# Estimates from a network trained on simulations for known or invented materials (not calculations)

tetragonal AgAlS2(101) deposited on monoclinic Ga2O3(100) by ML-r2SCAN+rVV10 (remark: this method failed a lab check) -> work of separation 0.74 J/m²
cubic ScPdSb(100) deposited on tetragonal Ba2TiSi2O8(100) by ML-r2SCAN+rVV10 (remark: this method failed a lab check) -> work of separation 0.92 J/m²
rutile RuO2(101) deposited on orthorhombic AlInN2(100) [wurtzite (11-20)] by ML-r2SCAN+rVV10 (remark: this method failed a lab check) -> work of separation 2.08 J/m²
cubic PbTe(110) deposited on tetragonal MgSiAs2(101) by ML-r2SCAN+rVV10 (remark: this method failed a lab check) -> work of separation 0.67 J/m²
Fm-3m YSb(100) on R-3m SnSb2Te4(0001) by ML-r2SCAN+rVV10 (remark: this method failed a lab check) -> work of separation 0.43 J/m²
tetragonal Cu2ZnGeS4(110) deposited on tetragonal SnO2(110), fit 2 by ML-r2SCAN+rVV10 (remark: this method failed a lab check) -> work of separation 0.88 J/m²
L12 VIr3(111) deposited on cubic HfN(100) by ML-r2SCAN+rVV10 (remark: this method failed a lab check) -> work of separation 3.71 J/m²
bcc Li(100) deposited on cubic La2Hf2O7(110) by ML-r2SCAN+rVV10 (remark: this method failed a lab check) -> work of separation 0.81 J/m²
monoclinic ZnAs2(010) deposited on tetragonal Cu2CdSnS4(001) by ML-r2SCAN+rVV10 (remark: this method failed a lab check) -> work of separation 0.45 J/m²
orthorhombic Sr2Sn(001) deposited on orthorhombic PtGeSe(100), fit 2 by ML-r2SCAN+rVV10 (remark: this method failed a lab check) -> work of separation 1.69 J/m²
tetragonal Pd4Se(001) deposited on tetragonal SnO2(110) by ML-r2SCAN+rVV10 (remark: this method failed a lab check) -> work of separation 1.61 J/m²
tetragonal CdSnP2(110) deposited on tetragonal VNi3(001), fit 2 by ML-r2SCAN+rVV10 (remark: this method failed a lab check) -> work of separation 3.24 J/m²
trigonal BeF2(10-10) deposited on hexagonal WS2(0001) by ML-r2SCAN+rVV10 (remark: this method failed a lab check) -> work of separation 0.22 J/m²
cubic ZnGa2O4(111) deposited on C-type Lu2O3(100) by ML-r2SCAN+rVV10 (remark: this method failed a lab check) -> work of separation 3.38 J/m²
orthorhombic PtSi(011) deposited on orthorhombic Ru2Si(010) by ML-r2SCAN+rVV10 (remark: this method failed a lab check) -> work of separation 3.30 J/m²
rutile CoF2(100) deposited on D03 Fe3Si(100) by ML-r2SCAN+rVV10 (remark: this method failed a lab check) -> work of separation 1.67 J/m²